Rough figures, taken from calculations and perturbed at random.

Approximate HSE predicts the complex binding energy for (Va_Ge–Hᵢ)²⁻ from Va_Ge⁻ + Hᵢ⁻ (energy released on pairing) for a vacancy of Ge next to interstitial H in zinc-blende SiGe (F-43m, an ordered alloy) (remark: v_Ge–H_i(-2) can rearrange into a lower defect; v_Ge(-1) can rearrange into a lower defect) to be about 1.85 eV.
In the approximate r²SCAN description of Si substituting for Ga or In at the In₀.₅Ga₀.₅P/GaAs(001) interface (0.78×10¹⁴ cm⁻²), the segregation energy from bulk In₀.₅Ga₀.₅P is about 0.06 eV.
The approximate HSE functional places the segregation energy from bulk Si for Na_i at the Si₀.₅Ge₀.₅/Si(111) heterointerface (1.95×10¹⁴ cm⁻²) (remark: the alloy is an ordered stand-in) at -0.3 eV.
Turning to the Ge/Si(001) heterojunction with Cl incorporated interstitially at the interface (0.84×10¹⁴ cm⁻²) (remark: another sort of site lies lower), the approximate r²SCAN segregation energy from bulk Ge amounts to about -0.4 eV.
Within the approximate r²SCAN approximation, the E_rel (lowest found at r = 5.68 Å, q = +1, zero at the nearest pair) for the S–B complex (S_Ge–B_Ge) in Ge takes the value about 0.1 eV.
In the case of Ni hopping between interstitial positions in GaAs (neutral), the 3D migration barrier from approximate r²SCAN is 0.7 eV.
With the approximate r²SCAN functional, the complex binding energy for (C_Si–Cuᵢ)⁰ from C_Si⁰ + Cuᵢ⁰ (energy released on pairing) for the Cu–C complex (Cuᵢ–C_Si) in low quartz (SiO₂) (remark: C_Si–Cu_i can rearrange into a lower defect) works out to about 1.69 eV.
The approximate r2SCAN+rVV10 with HSE06 band edges prediction for the conduction band offset (In₂Se₃-tet relative to GaSe) of In2Se3-tet on GaSe is -0.54 eV.
With approximate r²SCAN, the Eb (solute–vacancy, positive = attractive) for In migration by the vacancy mechanism in Pt (Fm-3m, fcc, on Pt's site, paired with a vacancy of Pt) is -0.01 eV.
